Rough figures, taken from calculations and perturbed at random.

The table lists the approximate HSE06 hybrid DFT migration energy (E$_{m}$) for three-dimensional transport for migration of the magnesium interstitial in zinc-blende BAs (+2 charge state) as about 2.31 eV.
The table lists the approximate HSE06 hybrid DFT migration energy (E$_{m}$) for three-dimensional transport for diffusion of the Mg$_{\mathrm{Y}}$-V$_{\mathrm{Y}}$ complex in bixbyite Y$_{2}$O$_{3}$ (-4 charge state) (remark: The guest and the vacancy have formal charges of one sign, so they may repel, and be kept together only by the definition) as about 3.18 eV.
Estimated migration energy (E$_{m}$) for three-dimensional transport for migration of the tin interstitial in zinc-blende AlAs (+2 charge state) (approximate r2SCAN meta-GGA): 0.4 eV.
The predicted migration energy (E$_{m}$) for three-dimensional transport for Ag migration by the interstitial mechanism in CdTe (F-43m, zinc-blende, charge +1), using approximate HSE06 hybrid DFT, is about 0.28 eV.
Question: For migration of the hydrogen interstitial in zinc-blende AlAs (+1 charge state), what is the migration energy (E$_{m}$) for three-dimensional transport in approximate r2SCAN meta-GGA? Answer: 0.10 eV.
Modelling migration of the hydrogen interstitial in zinc-blende ZnSe (-1 charge state) with approximate r2SCAN meta-GGA, one finds that the migration energy (E$_{m}$) for three-dimensional transport is 1.3 eV.
For a system consisting of diffusion of the Na$_{\mathrm{Mg}}$-V$_{\mathrm{Mg}}$ complex in rock-salt MgO (-3 charge state) (remark: The guest and the vacancy have formal charges of one sign, so they may repel, and be kept together only by the definition), the approximate r2SCAN meta-GGA migration energy (E$_{m}$) for three-dimensional transport is about 1.2 eV.
Using approximate HSE06 hybrid DFT, we find that the migration barrier in the (0 0 1) plane for diffusion of the Ga$_{\mathrm{Be}}$-V$_{\mathrm{Be}}$ complex in wurtzite BeO (-1 charge state) is about 2.15 eV.
Estimated migration energy (E$_{m}$) for three-dimensional transport for In migration by the vacancy mechanism in TiN (Fm-3m, rock-salt, on Ti's site, paired with a vacancy of Ti) (approximate r2SCAN meta-GGA): about 3.78 eV.
